## triclinic Hf(CO$_3$)(O$_2$) (space group P1)
ML-r2SCAN+U+rVV10 results
remark: without LO-TO splitting
ω$_{max}$(Γ): 1542 1/cm

## amorphous Si2Ta2O9 on GaN
ML-r2SCAN with hybrid band edges results
remark: a learned potential made the glass; this method failed a lab check
conduction band offset (CBO, Si$_2$Ta$_2$O$_9$ relative to GaN): 1.9 eV

## monoclinic GdPaInBr$_7$Cl$_2$ (space group C2/m)
ML-r2SCAN+rVV10 results
effective mass (holes): 2.0 mₑ

## monoclinic Ga$_3$Co$_9$P$_4$Os$_6$Ru(110) surface (space group P2$_1$/c)
ML-r2SCAN results
work function φ: 4.8 eV

## monoclinic CdP$_4$ (space group P2$_1$/c), S replacing P ($\mathrm{S_{P}}$), growth conditions giving the lowest defect formation energy
ML-r2SCAN with HSE06 band edges results
remark: further charges may be stable
ΔH$_f$ (E$_F$ = E$_{VBM}$ + E$_g$/2): 1.3 eV

## trigonal Sr$_8$MgZn$_3$O$_{12}$ (space group P$\bar{3}$m1)
ML-PBE0 results
estimated bandgap energy: 4.7 eV

## Al$_{66}$N$_{34}$ glass (mass density 2.391 g cm⁻³)
ML-r2SCAN results
remark: a learned potential made the glass
ε(0): 11

## Zr in Co at 550 K
ML-r2SCAN results
ΔG$_{seg}$ at grain boundaries: -1.0 eV